Machine-learning estimates for real and hypothetical materials (not simulated directly):

With ML-r²SCAN+rVV10 with HSE06 band edges, we obtain for R-3m NaInSe2(10-14) on I4/mmm Sm2O2Te(103) (remark: 4f levels left out) a valence offset (film less substrate) of -1.1 eV.

With ML-r2SCAN, we obtain for a neutral praseodymium vacancy in PrCd₂ (P6/mmm) (Pr-rich conditions) a formation energy of 2.3 eV.

With ML-r²SCAN+rVV10, we obtain for amorphous boron zirconium aluminum titanium oxide (Zr/(B+Zr+Al+Ti) = 0.27, Al/(B+Zr+Al+Ti) = 0.19, Ti/(B+Zr+Al+Ti) = 0.16) (remark: a learned potential made the glass) a density of 3.6 g/cm³.

With ML-r²SCAN with HSE06 band edges, we obtain for HfH2 on Si(110), with segregated Sb (remark: this method failed a lab check) an electron barrier of 0.2 eV.

Calculations on NaTaO3/KTaO3 on KNb0.75Sb0.25O3(001) with an ML model of a dielectric-dependent hybrid+SOC (remark: this method failed a lab check) yield a hole barrier from the first layer into the second of 0.0 eV.

Calculations on trigonal CaMg₂Bi₂(0001) covered by trigonal Cs₂PtC₂(10-10) with ML-r²SCAN+rVV10 with HSE06 band edges yield a valence offset (film less substrate) of -0.1 eV.

With ML-r²SCAN+rVV10, we obtain for amorphous W53Ba26Hf21 oxide (remark: a learned potential made the glass) a formation energy of -2.8 eV/atom.

Calculations on the BaSnO₃/LaLu₀.₇₅Y₀.₂₅O₃ interface, coherently strained to (001)-oriented La₀.₅Bi₀.₅ScO₃ with an ML model of a dielectric-dependent hybrid+SOC (remark: this method failed a lab check) yield a hole barrier from the first layer into the second of -1.1 eV.

With ML-r²SCAN and r²SCAN+rVV10, we obtain for K₄In₂Sn₂Te₅S₃ (P1) an electronic permittivity of 5.7.

With ML-HSE06+SOC, we obtain for the InPSb (Sb content 31.25%)/Al₀.₃₁₂₅Ga₀.₆₈₇₅As₀.₀₆₂₅Sb₀.₉₃₇₅ interface, coherently strained to (001)-oriented InP (remark: this method failed a lab check) an electron barrier from the first layer into the second of 0.7 eV.

Calculations on Te on I's site in SnI2 (Fddd) with an ML model of the study of a defect (r²SCAN+rVV10, against HSE06's band edges, with one trapped carrier's self-interaction removed) (remark: further charges may be stable) yield a defect's formation energy in mid-gap, under the growth that favours it of 0.1 eV.

With ML-r²SCAN+U, we obtain for Ba₂CrHfO₆ (I4/mmm) a bulk modulus of 172 GPa.

Calculations on double perovskite Sm₂NiMnO₆ with ML-r²SCAN+U and HSE06 yield an electronic permittivity of 5.4.

With ML-r2SCAN, we obtain for the Tm/ZnO(0001) contact an interface energy of -7.1 J/m².

Calculations on a dilute Ta solute in Cu (Fm-3m) with ML-r2SCAN yield a heat of solution from its element of 1.4 eV.

With ML-HSE06, we obtain for interstitial Se in Ge2TeSe (C2) (remark: further charges may be stable) a transition level above valence band (0/-1) of 0.3 eV.